Estimates, from a fitted model

Columns: ML-estimated band gap [electron volts]; ML-estimated Debye temperature [kelvin]; ML-estimated atomic volume [Å³]; ML-estimated temperature of fusion [K]
NiSi$_{0.8}$Zr$_{0.2}$O$_{3}$ is 4.16 670 10.16 1800
tetragonal Co$_{0.45}$Ag$_{0.2}$GaCu$_{0.3}$Te$_{2}$ [No. 122] is 1.02 210 27.1 1000
SnBeAs$_{2}$ is 1.20 350 21.8 1200
InZnLiF$_{6}$ is 7.28 380 11.81 1100
C$_{3}$S$_{7}$ is 3.53 160 24.3 300
LiKS$_{4}$Sb$_{2}$ is 1.74 200 25.1 800
Nd(InSe2)3 is 0.99 210 25.9 1300
Cu$_{3}$CsBa$_{2}$S$_{5}$ is 0.85 230 23.9 1300
FeClO$_{3}$ is 3.07 300 14.12 590
Rb$_{2}$Sn$_{0.13}$Te$_{6}$Ge$_{0.87}$ is 0.92 140 36.9 810
MnAsSe$_{3}$ is 1.58 190 23.8 910
SnCdB$_{3}$N$_{5}$ is 3.00 610 10.01 1500
PbZr$_{0.9}$Ti$_{0.1}$O$_{3}$ is 3.69 340 14.26 1600
Ba3N2 [Ia-3] is 0.84 170 27.7 1200
AuSrOBr$_{3}$ is 1.99 140 26.9 720
Rb2LuLiI6 is 4.22 120 40.6 870
Ba$_{2}$As$_{2}$Te$_{2}$O$_{11}$ is 4.19 290 16.16 1300
EuH$_{2}$C$_{2}$S$_{6}$ is 2.70 210 19.88 640
BaLiAgSiSe$_{4}$ is 2.33 210 25.5 1200
TbMg6As5 is 1.26 350 22.6 1700
BiMn0.99Co0.01VO5 is 1.80 310 14.02 1300
rhombohedral GdKGe$_{2}$S$_{6}$ [No. 166] is 2.81 230 24.6 1200
ScO12 is 2.63 280 14.76 390
Ba2Sr2Tm4O10 is 4.95 370 15.59 2300